Throughout this document, values are a machine-learned model's estimates of what the named functional would produce, not calculations or measurements. Some random noise has been added.

Estimated r2SCAN meta-GGA | the Mo (110)/tetragonal zirconia-type ZrO2 (001) junction incorporating 12.2 atoms of P per square nanometre (remark: not checked against measurements) | separation energy per unit area (after relaxation, impurity kept on the side that minimizes the energy) | about 0.1 J/m2
According to estimated r2SCAN+rVV10, the work of separation (relaxed separated slabs minus the joined interface, per unit area, with the impurity on its preferred side) for the NiAl (110)/Ta2C (01-11) stack with 13.6 C atoms per square nanometre between the layers (remark: this method has passed no lab check, and failed one on pairs that react) equals 2.86 J/m2.
For Au (001) on VN (110) with a sheet density of 1.1e15 F atoms per cm² between them (remark: this method has passed no lab check, and failed one on pairs that react), estimated r2SCAN+rVV10 gives the interfacial work of separation (both surfaces relaxed, impurity retained by the one that binds it more strongly) as 0.34 J/m2.
According to estimated r2SCAN meta-GGA, the interfacial work of separation (both surfaces relaxed, impurity retained by the one that binds it more strongly) for Au (001) deposited over 6.0e14 atoms/cm² of O on IrSi (011) (remark: not checked against measurements) equals 0.8 J/m2.
Note that the estimated r2SCAN+rVV10 relaxed work of separation (cost per unit area of detaching the film, with the impurity on the more favourable face) for In (101) on baddeleyite-type HfO2 (-111) with 6.9 atoms of Cl per square nanometre trapped beneath the film (remark: this method failed a lab check: a work of adhesion's change between two substrates) is about 0.8 J/m2.
The predicted work of separation for C49-type TiSi2 (010) covered first with N at an areal density of 6.2 nm^-2 and then with Al3Sc (111) (remark: this method has passed no lab check, and failed one on pairs that react), using estimated r2SCAN+rVV10, is about 1.71 J/m2.
Result for Mg (0001)/B-ended MgB2 (0001) with 1.14 ML of C between film and substrate (remark: not checked against measurements), estimated r2SCAN meta-GGA level, relaxed separation energy per unit area: 2.08 J/m2.
For RuAl (110) bonded to CaF2 (110) with 7.2 atoms of Cl per square nanometre in between (remark: this method failed a lab check: a work of adhesion's change between two substrates), the estimated r2SCAN+rVV10 relaxed interfacial work of separation is 0.36 J/m2.
The value we adopt for the estimated r2SCAN meta-GGA relaxed work of separation (impurity left on the energetically preferred surface) of Pb (111) bonded to V-ended V2AlC (0001) with 5.4 atoms/nm² of O in between (remark: not checked against measurements) is 0.8 J/m2.
Our estimated r2SCAN+rVV10 estimate of the separation energy per unit area (after relaxation, impurity kept on the side that minimizes the energy) for the Ni (111)-on-β-gallia-type Al2O3 (100) interface carrying 0.50 ML of O (remark: this method failed a lab check: a work of adhesion's change between two substrates) is 0.82 J/m2.
Modelling the Os (0001)/VB (111) boundary decorated with Mn at a coverage of 0.75 ML (remark: this method has passed no lab check, and failed one on pairs that react) with estimated r2SCAN+rVV10, one finds that the relaxed interfacial work of separation is 6.1 J/m2.
As for an interface holding a sheet density of 3.1e14 Al atoms per cm² between Ag (001) and Ta-ended Ta2AlC (0001) (remark: not checked against measurements), the interfacial work of separation (both surfaces relaxed, impurity retained by the one that binds it more strongly) with estimated r2SCAN meta-GGA comes out at 2.76 J/m2.
